| crystal | space group | case | functional | four-phonon share of heat-carrying phonon scattering in per cent |
|---|---|---|---|---|
| B2Ge2O7 | C2/c | at 300 K | ML-DFT (r2SCAN) | 15.4 |
| Cs2K2TeO5 | P42/mnm | at 300 K | ML-DFT (r2SCAN) | 15.1 |
| Mg₃CdS₄ | Pmn2₁ | evaluated at temperature T = 300 K | ML-DFT (r2SCAN) | 9.9 |
| BaLi₆Ga₁₀Te₉Se₁₀ | C2 | evaluated at temperature T = 300 K | ML-r2SCAN+rVV10 | 12.7 |